Crystal; Theory; Electron barrier [eV]
Re(0001) deposited on antifluorite-structured Na₂O(111); ML-r2SCAN+rVV10 with HSE06 band edges; 2.6
Tl(0001) deposited on baryte-structured BaSO₄(001); ML-r2SCAN+rVV10 with HSE06 band edges; 3.6
Pt₃Sn(111) deposited on ZrO₂(110) (polar orthorhombic hafnia type); ML-r2SCAN+rVV10 with HSE06 band edges; 2.7
Sb(0001) deposited on monoclinic tungsten trioxide-structured WO₃(1̄01); ML-r2SCAN+rVV10 with HSE06 band edges; 0.1
Pt(001) deposited on olivine-structured BeAl₂O₄(100); ML-r2SCAN+rVV10 with HSE06 band edges; 5.7
CoAl(110) deposited on wolframite-structured MgWO₄(1̄11); ML-r2SCAN+rVV10 with HSE06 band edges; 0.8
Ir(111) on LaInO3(001) (orthorhombic perovskite structure); ML-r2SCAN+rVV10 with HSE06 band edges; 1.9
Cu(111) deposited on orthorhombic perovskite-structured CaTiO₃(001); ML-r2SCAN+rVV10 with HSE06 band edges; 0.3